These calculated values have been blurred a little, so none is exact.

Q: What is the approximate HSE06 with spin–orbit coupling valence band offset E_v(Ge) − E_v(Si0.59375Ge0.34375Sn0.0625) for the junction between germanium and Si0.59375Ge0.34375Sn0.0625 grown on Si(110)? A: about 0.46 eV.
For In migration by the interstitial mechanism in AlAs (F-43m, zinc-blende, charge +3), the approximate HSE migration barrier in all three dimensions is about 1.72 eV.
Approximate r²SCAN puts the migration energy for two-dimensional diffusion in the (1 0 0) plane for interstitial silver (Ag_i) diffusion in monoclinic HfO2 (doubly positive, unpaired electrons: 1) at 2.68 eV.
As for Sc substituting for Ga or In at the In0.25Ga0.75N/GaN(0001) interface (areal density 0.95 × 10¹⁴ cm⁻²) (remark: a nearly equal site gives another shift), the segregation energy from bulk In0.25Ga0.75N with approximate r²SCAN comes out at about -0.01 eV.
For reference, the approximate r²SCAN energy of the highest-lying transition state in which the impurity atom moves for migration of the Sn_Hf–V_Hf pair in monoclinic HfO2 (net charge -4) is about 3.06 eV.
For migration of the Al_Ni–V_Ni pair in Ni, the vacancy formation energy (VFE) expected from approximate r²SCAN is about 1.4 eV.
Approximate HSE | a defect pair of a nitrogen-on-oxygen substitution and a germanium-on-indium substitution in cubic In2O3 | (3+/0) level relative to the valence band maximum | 1.53 eV
For migration of the Mo_W–V_W pair in W, we find the approximate r²SCAN activation energy for diffusion to be 5.7 eV.
For silver thioarsenite (11-20) covered by copper(111) (remark: this method failed a lab check: a barrier's change between two metals on one substrate), we find the approximate r2SCAN+rVV10 with HSE06 band edges electron injection barrier to be 0.69 eV.
For a SrFI/bismuth tellurochloride van der Waals heterostructure (remark: this method failed a lab check: barrier for holes), the valence band offset E_v(BiTeCl) − E_v(SrFI) at the approximate r2SCAN+rVV10 with HSE06 band edges level of theory is about -0.12 eV.
For the energy of segregation from the bulk of B_Si at the a-Ti0.50Si0.50/Si contact (plane 3, site 1, 4 Si neighbours, wide sample 1), approximate HSE06 (VASP, unrelaxed) yields -1.28 eV.
